Surrogate-model predictions for real and hypothetical materials (not first-principles results):

Task: estimate the ML model of a dielectric-dependent hybrid + spin-orbit coupling result for La0.5Bi0.5AlO3/BiScO3 on SrTiO3(001) (remark: this method failed a lab check).
Answer: hole barrier from La0.5Bi0.5AlO3 into BiScO3 -0.76 eV

Q: What does ML-r2SCAN+rVV10 give for monolayer MoS2 in contact with Zn(0001)?
A: The work of adhesion W_adh for rigid separation is 0.47 J m-2.

Q: What does ML-r2SCAN+U+rVV10 give for Mn(NH3)2I2 (C2/m)?
A: The estimated band gap is 3.45 eV.

Q: What does ML-r2SCAN give for Y2Pd5Ag (Pbam)?
A: The E_form is -0.83 eV per atom.

Q: What does ML-r2SCAN with HSE06's shift give for a-Al-Hf-O-N (cation ratio Al:Hf = 70:30, N/(N+O) = 0.82) (remark: a learned potential made the glass; this method failed a lab check)?
A: The estimated optical gap E_opt from Tauc extrapolation is 3.55 eV.

Task: estimate the ML-r2SCAN result for the (105) surface of Yb4As2O (I4/mmm).
Answer: specific surface energy 0.96 J m-2

Q: What does ML-r2SCAN give for the (130) surface of Sr4Ca3Sn3N2 (Cmmm)?
A: The work function is 2.67 eV.

Q: What does ML-r2SCAN+rVV10 with HSE06 band edges give for Hf(0001) on CaO(001) (rock salt structure)?
A: The Schottky barrier Φn is 1.19 eV.

Task: estimate the ML-r2SCAN+rVV10 result for InAl2N3 (P63mc) (evaluated at temperature T = 300 K).
Answer: phonon thermal conductivity of the isotopically pure crystal 88 W m⁻¹ K⁻¹

Q: What does ML-r2SCAN give for Na-doped Al at 700 K?
A: The ΔG_seg at grain boundaries is -0.77 eV.

Task: estimate the ML-r2SCAN result for Sc2Pt2GaGe3 (Cm).
Answer: bulk modulus K 124 GPa

Q: What does ML-r2SCAN give for Sr4AlSn3 (Cmcm)?
A: The rigidity modulus is 24.5 GPa.

Task: estimate the ML-r2SCAN with HSE06 band edges result for Ga on Ge's site in TlAlGeS3 (P21/m) (in the growth that favours it most) (remark: further charges may be stable).
Answer: formation energy with the Fermi level at midgap 0.61 eV

Q: What does ML-r2SCAN give for a dilute Ir solute in Mo (Im-3m)?
A: The heat of solution with respect to the pure elemental solute is 0.34 eV.

Q: What does ML-r2SCAN+rVV10 give for the TiN(100) (Fm-3m)/GaAs(110) (F-43m) interface (remark: this method failed a lab check)?
A: The work of separation (WoS) is 0.78 J m-2.

Task: estimate the ML-r2SCAN result for the (013) surface of Zr2Co2Au (Immm).
Answer: specific surface energy 1.85 J m-2

Q: What does ML-r2SCAN+rVV10 give for Pbam PbZrO3(011) on Pnma YAlO3(001) (remark: this method failed a lab check)?
A: The work of separation (WoS) is 1.90 J m-2.

Task: estimate the ML-r2SCAN result for amorphous hafnium phosphorus tungsten oxide (P/(Hf+P+W) = 0.12, W/(Hf+P+W) = 0.05) (remark: a learned potential made the glass).
Answer: dielectric constant κ (static) 15.6

Q: What does ML-r2SCAN give for a neutral O vacancy in NaNb2O5 (P-4m2) (O-rich)?
A: The defect formation energy is 5.51 eV.

Q: What does ML-r2SCAN give for a-Ge–Sb–Se (16 at.% Ge, 12 at.% Sb and 72 at.% Se) (remark: a learned potential made the glass)?
A: The dielectric constant κ (static) is 11.6.

Q: What does ML-r2SCAN with hybrid band edges give for an a-Be0.8Si0.2O1.2/monolayer MoS2 gate stack (remark: a learned potential made the glass; this method failed a lab check)?
A: The conduction band offset (Be0.8Si0.2O1.2 relative to MoS2) is 3.46 eV.

Task: estimate the ML-r2SCAN result for AlNi14Ge2Pt7 (Cm).
Answer: bulk modulus K 217 GPa

Q: What does ML-HSE06 give for MnAuO4 (F222)?
A: The estimated band gap is 1.89 eV.

Q: What does ML-r2SCAN give for the a-SiO2/a-HfO2 interface with Te–Ag oxide interlayer (cation ratio 75:25) (remark: a learned potential made the glass; this method failed a lab check; the HfO2 is largely crystalline)?
A: The change in threshold voltage is -0.940 V.

Q: What does ML-r2SCAN and r2SCAN+rVV10 give for BaSe2 (I4/mcm)?
A: The high-frequency dielectric constant ε∞ is 5.85.

Task: estimate the ML-r2SCAN+rVV10 result for Zr2CdBi6As4 (P4/mmm).
Answer: rigidity modulus 18.8 GPa

Task: estimate the ML-HSE06 result for a Sb-on-O substitution (SbO) in Mg3ZnO4 (Cm) (remark: further charges may be stable).
Answer: acceptor ionization energy (0/−) 3.28 eV

Q: What does ML-r2SCAN give for ScZn13Co9 (Cm)?
A: The ρ(300 K) is 31.1 micro-ohm cm.

Q: What does ML-r2SCAN+rVV10 with HSE06 band edges give for monolayer WSSe (S side down) in contact with TiN(100) (remark: this method failed a lab check)?
A: The Schottky barrier Φn is 0.13 eV.

Task: estimate the ML-r2SCAN+U result for PtRuO4 (Imma) (evaluated at temperature T = 300 K).
Answer: phonon thermal conductivity of the isotopically pure crystal 60 W m⁻¹ K⁻¹

Q: What does ML-r2SCAN+rVV10 give for Zr–Ti–Ga amorphous alloy (53 at.% Zr, 36 at.% Ti and 11 at.% Ga) (remark: a learned potential made the glass)?
A: The Young's modulus of elasticity is 80 GPa.

Q: What does ML-HSE06 give for amorphous Al54Y46 oxynitride with 5% N (remark: a learned potential made the glass)?
A: The estimated Eg (with band tails) is 4.61 eV.